1. ZrMo₇N₈ [P3m1]: ML-r²SCAN+rVV10 estimated electronic band gap 0.00 eV
2. Zr₃NiSn₉Ir₃W₃ [Pm]: ML-r²SCAN estimated electronic band gap 0.00 eV